Estimates, from a fitted model

For each compound: ML-estimated minimum direct gap [eV]; ML-estimated thermal conductivity [W/(m K)]; ML-estimated melting temperature [kelvin]
Sm₃Hf₆N₁₁, 1.72 3.3 2566
Gd0.11Ga1.89O3, 5.19 5.9 1858
MgHfN₂, 2.83 11 2834
Rb₂SrCl₄, 7.50 1.3 990
Cu₀.₂As₃P₃Rh₀.₈, 0.93 5.3 1045
Cs₃GdAs₂, 1.69 0.79 1074
Mo₀.₉₇V₀.₀₃Se₂ (P6₃/mmc, #194), 1.36 25 1516
CsSiAsS₄, 3.03 0.9 817
SrHo₀.₉La₀.₁CuSe₃ (Pnma, #62), 2.18 1.1 1517
ScIn₂Te₂BrCl₄, 2.73 0.67 787
SrCeCuTe₃, 1.15 1.0 1403
Cs₂AgBiBr₀.₅₆I₅.₄₄, 1.96 0.27 798
SrNdCuSe₃, 2.18 1.3 1477
SmAs₅S₁₄, 2.49 1.3 667
SrYCuS₃, 2.69 1.7 1567
Cs₂AgBiBr₁.₂I₄.₈, 2.07 0.28 793
Rb₂.₁₅Ca₀.₈₅CdSb₂, 1.08 0.67 1051
Cu₀.₇₉In₁.₂₁Se₂.₁, 0.95 3.5 1180
Al₃InP₄, 2.58 18 1864
Nd₂WN₄, 2.42 4.7 2091
Ca₄ZrAl₂N₆, 3.29 3.0 1978
Y2Mn2Cd2Ru2O13, 1.32 2.4 1571
Sc(GaS2)3, 3.11 1.8 1368
Cu0.72Li1.08Se, 1.87 1.5 1219
SrCrAgSe₃, 1.29 0.70 1271
PrNb₀.₉Ta₀.₁O₄, 4.98 2.3 1982
Ni₀.₈Te₀.₂WO₄, 2.84 2.8 1514
Sr₃CeMnCrO₈, 2.18 2.0 2076
KTaCl₆ (potassium hexachlorotantalate(V)), 3.89 0.8 634
Cd₀.₅₇Zn₀.₄₃O, 2.43 7.0 1596
Ca₂CeO₄, 3.84 3.8 2123